Read every value below as a machine-learned estimate of what the stated method would give, not as a calculation or measurement. Some random noise has been added.

Method: ML-r2SCAN; property: energy of segregation (dopant at the optimal interface site minus dopant in the semiconductor); structure: Se occupying one Si site placed at the Lu-on-Si(111) interface (remark: an idealized interface); value: -2.9 eV.
For S at an interstitial site placed at the amorphous HfO2-on-Si(001) interface (remark: an idealized interface; a learned potential made the glass), the interface segregation energy (referenced to the dopant inside the semiconductor, negative if the best interface site attracts it) at the ML-r2SCAN level of theory is -1.6 eV.
The entry for the Ti interstitial at the plane of contact between amorphous Al0.6Hf0.4O1.7 and SiGe(001) (remark: an idealized interface; a learned potential made the glass) records the ML-r2SCAN best-site segregation energy (interface minus semiconductor interior) as -2.1 eV.
In the case of the Se-on-Ge substitution at the interface between Cr (bcc) and Ge(001) (remark: an idealized interface), the dopant segregation energy (positive if the dopant prefers the semiconductor interior to every interface site) from ML-r2SCAN is about -2.2 eV.
In the case of Lu on Si(110) with one Mn atom in an interstitial position at the interface (remark: an idealized interface), the interfacial segregation energy from ML-r2SCAN is -2.2 eV.
Density functional theory with ML-r2SCAN puts the interfacial dopant segregation energy for one Se atom in place of a host Si atom located at the SiGe(001)/ScGe (CrB type) boundary (remark: an idealized interface) at -0.8 eV.
Modelling the amorphous Y2O3/Si(001) heterointerface hosting a single Pt interstitial (remark: an idealized interface; a learned potential made the glass) with ML-r2SCAN, one finds that the bulk-to-interface segregation energy is about -0.67 eV.
Entry for Sb at a site normally held by Si where Ca meets Si(110) (remark: an idealized interface): ML-r2SCAN segregation energy (energy change on moving the dopant from inside the semiconductor to its most stable interface site) = -1.61 eV.
For the MoN/Si(110) heterointerface hosting an interstitial S atom (remark: an idealized interface), we find the ML-r2SCAN bulk-to-interface segregation energy to be -2.4 eV.
With exchange and correlation described by ML-r2SCAN, the bulk-to-interface transfer energy (dopant energy at the best interface site minus that in the semiconductor) for the amorphous SiO2/Si(001) interface with S occupying one Si site (remark: an idealized interface; a learned potential made the glass) is -1.5 eV.
